Machine-learning estimates, not calculations

According to estimated HSE06, a nearest-neighbor pair of sulfur substituting for oxygen and phosphorus at a hafnium site in monoclinic HfO2 [P21/c] (remark: shallow levels aren't counted) has a transition level below conduction band (-1/-3) of 0.67 eV.
According to ML-predicted HSE06, Be on B's site next to interstitial O in zinc-blende BAs has a complex binding energy with E_F at mid-gap of 0.27 eV.
According to ML-HSE06, a hydrogen interstitial beside cadmium at a zirconium site in monoclinic ZrO2 [P21/c] (remark: shallow levels aren't counted) has a thermodynamic charge transition level (+1/0) from the valence band of 0.93 eV.
According to estimated HSE06, the F_Ge substitutional defect directly beside the Y_Ge substitutional defect in SiGe, ordered as zinc blende (the real alloy is random) (remark: shallow levels aren't counted) has a E_C − ε(0/-1) of 0.16 eV.
At the ML-HSE06 level, a single Cl atom replacing O paired with a single Li atom replacing Ga at nearest-neighbour distance in monoclinic Ga2O3 shows a binding energy (positive if they attract) (Cl_O(+1) + Li_Ga(0) → Cl_O–Li_Ga(+1)) of 1.2 eV.
At the ML-estimated HSE06 level, Cr migration by the interstitial mechanism in SiC [F-43m] (3C, charge 0) shows a hopping barrier for long-range diffusion of 3.12 eV.
According to ML-estimated r2SCAN, W migration by the vacancy mechanism in NiSi2 [Fm-3m] (fluorite-type, on Si's site, paired with a vacancy of Si) has a migration barrier of 2.09 eV.
According to ML-predicted HSE06, a nearest-neighbor pair of a K_i interstitial and interstitial carbon in θ-Al2O3 (remark: shallow levels aren't counted) has a 0/-1 charge-state transition energy above the VBM of 4.5 eV.
At the ML-estimated HSE06 level, a complex of Se at a Si site and a Mn atom at an interstitial site in Si-I shows a binding energy (Fermi level at the conduction band's bottom) of 1.05 eV.
At the ML-estimated HSE06 level, Ga on the Ge site next to O on the Ge site in rutile GeO2 [P42/mnm] (remark: shallow levels aren't counted) shows an energy of the 0/-1 transition above the valence band top of 1.84 eV.
At the estimated HSE06 level, C on the N sublattice with Hf on the Ga sublattice as its nearest neighbour in wurtzite GaN [P63mc] (remark: shallow levels aren't counted) shows a thermodynamic charge transition level (+1/0) from the valence band of 0.32 eV.
At the ML-HSE06 level, Zn in place of one Al atom paired with interstitial C in 2H-AlN shows a binding energy for Zn_Al(-1) + C_i(-2) → Zn_Al–C_i(-3) of -0.72 eV.
According to surrogate HSE06, Be substituting for B in the first coordination shell of Sn at a site normally held by B in h-BN (remark: shallow levels aren't counted) has a thermodynamic charge transition level (0/-2) from the valence band of 4.3 eV.
At the surrogate HSE06 level, Sr on the Si sublattice and F on the O sublattice on neighbouring sites in α-quartz SiO2 shows an energy released by the reaction F_O(+1) + Sr_Si(0) → F_O–Sr_Si(+1) of 2.49 eV.
At the ML-predicted r2SCAN level, Cl on interstitial sites, q = +1 in bulk 2H-WS2 shows a migration energy of 0.9 eV.
According to estimated HSE06, a nearest-neighbor pair of interstitial O and Ge substituting for Hf in HfZrO4 [Pc] (an ordered alloy) (remark: shallow levels aren't counted) has an energy of the 0/-2 transition above the valence band top of 2.32 eV.
At the ML-estimated HSE06 level, substitutional S on the C site paired with Pt on the C sublattice at nearest-neighbour distance in C [Fd-3m] shows an energy released by the reaction Pt_C(0) + S_C(+2) → Pt_C–S_C(+2) of 1.07 eV.
At the surrogate HSE06 level, a complex of the O_i defect and Te on the O sublattice at nearest-neighbour separation in hexagonal La2O3 shows a binding energy associated with Te_O(+4) + O_i(0) → Te_O–O_i(+4) of 2.2 eV.
According to estimated HSE06, an empty O lattice site and the Mo_Sn substitutional defect side by side in rutile SnO2 [P42/mnm] has a binding energy for Mo_Sn(+1) + v_O(0) → Mo_Sn–v_O(+1) of 0.54 eV.
According to estimated HSE06, a complex of C on the O site and substitutional Zn on the Ti sublattice in anatase TiO2 has a binding energy of the +4 complex of 2.36 eV.
At the estimated HSE06 level, C on the O site beside Br substituting for O in rock-salt MgO (remark: shallow levels aren't counted) shows a CBM-referenced depth of ε(+1/0) of 3.25 eV.
At the surrogate HSE06 level, the As-on-O substitution immediately neighbouring the Ag-on-Zn substitution in B4 ZnO shows a stabilization energy of the pair in Ag_Zn(+1) + As_O(+3) → Ag_Zn–As_O(+4) of 2.61 eV.
According to surrogate HSE06, substitutional Te on the O site adjacent to Si occupying one In site in bixbyite In2O3 has a neutral complex dissociation energy of 0.92 eV.
At the ML-estimated HSE06 level, substitutional scandium on the oxygen sublattice paired with an extra, interstitial oxygen atom in bixbyite Sc2O3 shows a binding energy (positive if they attract) (Fermi level at mid-gap) of 3.64 eV.